Estimates, from a fitted model

Table. ML-estimated static dielectric constant.
Ca5Nb4O15: 40
Li9Sc3B6W2O24: 10
Sr4AgAuO6: 13
Ca4As2Se: 19
Sn3(BiS3)4: 40
CoI3: 6.5
CsEuNb2O7: 36
Ba2BiVO6: 15
OS2: 4.6
Ca1.8Sr1.2Al2H12O12: 9
BiNdS2Te (space group R-3m): 55
Ho3FeO6: 15
Ca2CuTeO6: 13
Nd2MnPtO6: 18
BaH4ReO6Cl: 6.5
AgAl(SeO3)2 (space group Pnma): 9